Estimates for ideal, clean interfaces

- P$\bar{3}$1c Ti$_3$O(0001) grown on Pm$\bar{3}$m TbZn(111): estimated r2SCAN+rVV10 work of separation 3.33 J/m²
- C2/m Ni$_3$Sn$_4$(100) grown on Cmcm CrB(111): estimated r2SCAN+rVV10 work of separation 3.15 J/m²
- Pm-3m NbRh3(100) on P63/mmc PdTe(10-10): estimated r2SCAN+rVV10 work of separation 2.93 J/m²
- Fd$\bar{3}$m Bi$_2$Ru$_2$O$_7$(110) grown on I$\bar{4}$3d Bi$_4$Ge$_3$O$_{12}$(110): estimated r2SCAN+rVV10 (remark: this method failed a lab check: work of separation) work of separation 1.41 J/m²
- Fddd TiGe$_2$(111) grown on I$\bar{4}$2d MgGeP$_2$(110): estimated r2SCAN+rVV10 (remark: this method failed a lab check: work of separation) work of separation 1.3 J/m²
- P6/mmm LaGa2(0001) on I41/amd Sn(100): estimated r2SCAN+rVV10 work of separation 2.1 J/m²
- Ce(111)–Ta$_2$Si(101) interface: estimated r2SCAN+rVV10 (remark: this method has passed no lab check, and failed one on pairs that react) work of separation 3.21 J/m²
- I-43d Y2C3(110) on F-43m CdTe(110): estimated r2SCAN+rVV10 (remark: this method failed a lab check: work of separation) work of separation 1.5 J/m²
- P6$_3$22 Ni$_3$N(11$\bar{2}$1) grown on Pm$\bar{3}$m CoGa(110): estimated r2SCAN+rVV10 work of separation 3.36 J/m²
- Pm$\bar{3}$m Ti$_3$AlN(100) grown on I4/mcm Fe$_2$B(001): estimated r2SCAN+rVV10 work of separation 4.39 J/m²
- P6$_4$22 TaSi$_2$(10$\bar{1}$0) grown on I$\bar{4}$2d AgInTe$_2$(110): estimated r2SCAN+rVV10 (remark: this method failed a lab check: work of separation) work of separation 1.66 J/m²
- Pm-3m HfIr3(100) on P-3m1 Ti2O(0001): estimated r2SCAN+rVV10 work of separation 6.89 J/m²
- Fm$\bar{3}$m Pt(110) grown on Pm$\bar{3}$m TmIn$_3$(100): estimated r2SCAN+rVV10 work of separation 4.18 J/m²
- P-6m2 ZrTe(10-11) on I41/amd TiO2(101): estimated r2SCAN+rVV10 (remark: this method failed a lab check: work of separation) work of separation 2.38 J/m²
- Pm$\bar{3}$m YbHg(111) grown on F$\bar{4}$3m CdSe(100): estimated r2SCAN+rVV10 (remark: this method failed a lab check: work of separation) work of separation 1.79 J/m²
- Pnma HfSi(001) grown on P6$_3$/mmc TlInS$_2$(0001): estimated r2SCAN+rVV10 (remark: this method failed a lab check: work of separation) work of separation 1.19 J/m²
- I$\bar{4}$2d CuInS$_2$(110) grown on Pm$\bar{3}$m Rb$_3$AuO(110): estimated r2SCAN+rVV10 work of separation 0.92 J/m²
- Pmn2$_1$ TaIrTe$_4$(001) grown on Fm$\bar{3}$m ThN(100): estimated r2SCAN+rVV10 work of separation 1.2 J/m²
- Fm$\bar{3}$m Co$_2$MnSn(100) grown on Cmcm NbB(010): estimated r2SCAN+rVV10 work of separation 5.2 J/m²
- Pm$\bar{3}$m ThRh$_3$(110) grown on Cmcm YGe(001): estimated r2SCAN+rVV10 work of separation 4.02 J/m²
- Fm$\bar{3}$m ScSb(100) grown on P4/nmm PbBrF(001): estimated r2SCAN+rVV10 (remark: this method failed a lab check: work of separation) work of separation 0.63 J/m²
- Imm2 Cu$_2$SnTe$_3$(010) grown on P4$_2$/mnm SnO$_2$(101): estimated r2SCAN+rVV10 (remark: this method failed a lab check: work of separation) work of separation 0.61 J/m²
- R$\bar{3}$m NaN$_3$(01$\bar{1}$2) grown on P4$_2$/mnm SnO$_2$(101): estimated r2SCAN+rVV10 work of separation 0.74 J/m²
- K2PdCl4 (001) with a Rb2PtCl6 (100) overlayer: estimated r2SCAN+rVV10 work of separation 0.6 J/m²
- Pm$\bar{3}$m BaSnO$_3$(100) grown on Pa$\bar{3}$ ZnSe$_2$(100): estimated r2SCAN+rVV10 work of separation 0.65 J/m²
- W(110)–Sr-ended SrSnO$_3$(010) interface: estimated r2SCAN+rVV10 (remark: this method failed a lab check: a work of adhesion's change between two substrates) work of separation 1.35 J/m²
- F$\bar{4}$3m ZnS(110) grown on P$\bar{3}$m1 CaI$_2$(0001): estimated r2SCAN+rVV10 work of separation 0.2 J/m²
- Fm$\bar{3}$m NiSi$_2$(111) grown on Fdd2 Ag$_2$O$_3$(010): estimated r2SCAN+rVV10 (remark: this method failed a lab check: work of separation) work of separation 6.47 J/m²
- P-3m1 Co2AlSi2(11-20) on C2/m Ga2O3(100): estimated r2SCAN+rVV10 (remark: this method failed a lab check: work of separation) work of separation 0.63 J/m²
- P6$_3$/mmc V$_2$AlC(0001) grown on Fm$\bar{3}$m Ac(100): estimated r2SCAN+rVV10 work of separation 2.63 J/m²
- Pm$\bar{3}$m Cu$_3$Au(110) grown on Fm$\bar{3}$m SrO(100): estimated r2SCAN+rVV10 (remark: this method failed a lab check: work of separation) work of separation 1.41 J/m²
- I4/m Nb$_{21}$S$_8$(100) grown on Fm$\bar{3}$m PbTe(100): estimated r2SCAN+rVV10 (remark: this method failed a lab check: work of separation) work of separation 1.79 J/m²